Output of a DFT surrogate for known or invented materials:

a film of Au(001) on Na2O(111) was studied in ML-r2SCAN+rVV10 (remark: this method failed a lab check), where its equilibrium contact angle equals 120 degrees. Na(110) on Al-ended Nb2AlC(0001) (211 MAX structure) was studied in ML-r2SCAN+rVV10 (remark: this method failed a lab check), where its equilibrium contact angle equals 0 degrees. a film of Ba(110) on K-terminated KMgF3(001) was studied in ML-r2SCAN+rVV10 (remark: this method failed a lab check), where its equilibrium contact angle equals 100 degrees. Within ML-r2SCAN+rVV10, W(110) on PbWO4(101) (scheelite structure) (remark: this method failed a lab check) is found to have an equilibrium contact angle of 138 degrees. a film of TiN(001) on NiSi2(111) was studied in ML-r2SCAN+rVV10 (remark: this method failed a lab check), where its equilibrium contact angle equals 96 degrees. a film of Ta(110) on YAlO3(001) was studied in ML-r2SCAN+rVV10 (remark: this method failed a lab check), where its equilibrium contact angle equals 103 degrees. Within ML-r2SCAN+rVV10, Bi(0001) on TiAl-ended Ti3AlN(001) (antiperovskite structure) (remark: this method failed a lab check) is found to have an equilibrium contact angle of 0 degrees. Within ML-r2SCAN+rVV10, Ir(111) on SrF2(111) (fluorite structure) (remark: this method failed a lab check) is found to have an equilibrium contact angle of 144 degrees. a film of Cu(001) on Mo-terminated MoC(0001) was studied in ML-r2SCAN+rVV10 (remark: this method failed a lab check), where its equilibrium contact angle equals 11 degrees. Cd(0001) on MoC(10−10) (tungsten carbide structure) was studied in ML-r2SCAN+rVV10 (remark: this method failed a lab check), where its equilibrium contact angle equals 0 degrees. Within ML-r2SCAN+rVV10, a film of TiAl(101) on SrF2(110) (remark: this method failed a lab check) is found to have an equilibrium contact angle of 133 degrees. Li(110) on YF3(001) (β-YF3 structure) was studied in ML-r2SCAN+rVV10 (remark: this method failed a lab check), where its equilibrium contact angle equals 37 degrees.